Surrogate-model predictions

ML-estimated HSE gives a vanadium interstitial paired with a Nb dopant on a Si site in α-quartz SiO2 (remark: shallow levels aren't counted) a (+/0) thermodynamic transition level above the valence band edge of 4.71 eV.

ML-predicted HSE06 gives Si_Cd–V_Cd pair [0] in CdTe (F-43m) (zinc-blende) a migration energy of 2.18 eV.

ML-estimated HSE06 predicts that a single Ni interstitial with Te on the Sb sublattice as its nearest neighbour in zinc-blende GaSb (F-43m) has a binding energy (attraction positive) for Te_Sb(+1) + Ni_i(0) → Te_Sb–Ni_i(+1) of 0.02 eV.

ML-predicted HSE06 predicts that Hf substituting for Ga next to substitutional Mo on the Ga sublattice in β-Ga2O3 (remark: shallow levels aren't counted) has a E(+3/+2) − E_VBM of 1.69 eV.

estimated r2SCAN gives S substituting O and migrating via a O vacancy, q = 0 in ZrSiO4 (I41/amd) (zircon-type) a migration barrier of 3.97 eV.

surrogate r2SCAN predicts that interstitial Zr diffusion in Y3Al5O12 (Ia-3d) (garnet, charge +4) has a migration energy of 1.69 eV.

ML-HSE06 gives tantalum replacing a tin atom beside substitutional sodium on the tin sublattice in romarchite (SnO) a binding energy with the Fermi level at the valence band's top of 0.31 eV.

surrogate HSE06 gives an O vacancy beside W on the Si site in HfSiO4 (I41/amd) a binding energy when E_F lies at the valence band's top of -1.24 eV.

ML-HSE06 predicts that a nearest-neighbor pair of a Li interstitial and O replacing a P atom in zinc-blende InP (remark: shallow levels aren't counted) has a +1/0 thermodynamic level (from VBM) of 0.97 eV.

ML-predicted HSE06 gives the nearest-neighbour configuration of S at a site normally held by O and an extra K atom between lattice sites in polar orthorhombic HfO2 a binding energy evaluated at the conduction band's bottom of 0.58 eV.

surrogate r2SCAN predicts that Re_Mg bound to a nearest-neighbour Mg vacancy in charge state -2 in MgO (rock-salt) has a migration barrier of 2.74 eV.

ML-estimated HSE06 gives a Fe_La substitution paired with rhenium at a lanthanum site in hexagonal La2O3 a pair binding energy (Fe_La(-1) + Re_La(0) → Fe_La–Re_La(-1)) of 0.64 eV.